Machine-learning estimates, not calculations

| formula | method | W_sep [J m-2] |
|---|---|---|
| C2/m NbSb2(10-1)/P-31m Ta2N(0001) stack | ML-predicted r2SCAN+rVV10 | 2.73 |
| I4/mmm Bi2O2Se(112)/Fd-3m Ge(111) stack | ML-predicted r2SCAN+rVV10 | 0.99 |